Compound; Method; Remark; VBO (first layer − the second layer) [eV]
interface of β-AlGa0.5In0.5O3 with β-Ga0.5Al1.5O3 on a (−201) β-Al0.25In0.25Ga1.5O3 substrate; an ML model of a dielectric-dependent hybrid+SOC; this method failed a lab check; 0.53
interface of β-Al1.25In0.5Ga0.25O3 with β-In0.5Al1.5O3 on a (001) β-Ga2O3 substrate; an ML model of a dielectric-dependent hybrid+SOC; this method failed a lab check; 0.14